The numbers that follow are not calculations or measurements: all are machine-learned estimates of what the specified method would give. Some random noise has been added.

Note on the NiAl(110)-on-Mo₅Si₃(101) interface carrying 5.8 atoms/nm² of F (remark: not checked against measurements): interfacial work of separation with surrogate DFT (r2SCAN) is about 1.05 J/m2.
In surrogate hybrid DFT (HSE06), the pairing energy (neutral pair from neutral constituents, positive = bound) associated with As on Y's site next to Mo on Y's site in cubic Y2O3 (Ia-3) is 0.94 eV.
In surrogate DFT (r2SCAN), the dopant segregation energy associated with an interface between WGe₂ and Si(100) containing the Ga-on-Si substitution (remark: an idealized interface) is -0.82 eV.
The surrogate r2SCAN+rVV10 relaxed work of separation for In(101) on Mo-terminated Mo₂B(001) with a sheet density of 6.5e14 S atoms per cm² where the two meet (remark: this method has passed no lab check, and failed one on pairs that react) is about 1.1 J/m2.
Question: For an interstitial Ni atom at the interface of Pt₂Sn₃ on Si(100) (remark: an idealized interface), what is the best-site segregation energy in surrogate DFT (r2SCAN)? Answer: -1.20 eV.
